Surrogate-model predictions

According to surrogate HSE06, a Ge_Si substitution next to selenium at a silicon site in 4H-SiC [P63mc] has a binding energy (attraction positive) for Ge_Si(0) + Se_Si(0) → Ge_Si–Se_Si(0) of 0 eV. According to estimated HSE06, a vacant Hf site paired with a vacant Hf site in baddeleyite-type HfO2 has a binding energy when E_F lies at mid-gap of -1.72 eV. According to ML-estimated HSE06, the first-neighbour pair formed by Te at a site normally held by O and the Zr_Al substitutional defect in alpha-Al2O3 has a binding energy (positive if they attract) (Te_O(+4) + Zr_Al(+1) → Te_O–Zr_Al(+5)) of -0.88 eV. According to ML-predicted HSE06, an empty Zr lattice site as a nearest neighbour of a single Ni interstitial in monoclinic ZrO2 [P21/c] has an energy gain upon v_Zr(-1) + Ni_i(+2) → v_Zr–Ni_i(+1) of 3.01 eV. At the ML-HSE06 level, rhenium at a gallium site next to tellurium on the nitrogen site in wurtzite GaN [P63mc] shows a binding energy of the 0 complex of 1.24 eV. At the ML-predicted DFT-HSE06 level, As on a lattice site adjacent to vanadium in an interstitial position in Si shows a pair binding energy for (As_Si–vanadium_i)^{0} from As_Si^{+1} + vanadium_i^{0} + e⁻ (energy cost of separating the pair) of 0.49 eV. At the ML-predicted HSE06 level, substitutional As on the Hf sublattice paired with a F interstitial in HfZrO4 [Pc] (an ordered alloy) shows an association energy for As_Hf(+1) + F_i(-1) → As_Hf–F_i(0) of 0.57 eV. At the ML-predicted HSE06 level, the La_Si-Lu_Si complex in sinoite (Si2N2O) shows a binding energy of the neutral pair of 0.98 eV. At the ML-HSE06 level, Na at an interstitial site immediately neighbouring a single O atom replacing C in diamond (C) shows a pair binding energy (O_C(-2) + Na_i(+1) → O_C–Na_i(-1)) of 5.1 eV. According to estimated hybrid DFT (HSE06), a fluorine dopant on an oxygen site next to vanadium in an interstitial position in hexagonal La$_2$O$_3$ [P$\bar{3}$m1, #164] has an E$_{bind}$ (energy cost of separating the pair) for F$_{O}^{-}$ + vanadium$_{i}^{-}$ → (F$_{O}$-vanadium$_{i}$)$^{2-}$ of 0.73 eV. At the ML-estimated HSE06 level, a complex of a C_i interstitial and interstitial H in w-AlN shows an energy gain upon C_i(-1) + H_i(+1) → C_i–H_i(0) of 2.67 eV.